Formula	Symmetry	Theory	Predicted bandgap [eV]
In₅Lu₆SbO₁₈	#1	ML-HSE06	2.51
ZrSrTeO₆	#149	an ML model of an optimally tuned hybrid with spin-orbit coupling	5.77
MoGa₇Ti₈O₁₆	#1	ML-HSE06	0.00
Cr₂BeTe₄	#227	ML-HSE06	0.33
Ca3ZnN	Pm-3m	ML-HSE06	0.00
ordered SbTe₀.₅S₂.₅	#63	ML-HSE06	0.60
ZnSrAsH	#129	ML-G0W0 with spin-orbit coupling	1.50
Cs2KTlCl4	P2/m	ML-HSE06	4.93
K3NbTeSe3	Pnma	ML-HSE06	2.42
VPbSe₄	#12	ML-HSE06	0.00
calcium astatide (CaAt₂)	#164	ML-HSE06	3.84
Ir₂CaSb₂	#129	ML-HSE06	0.00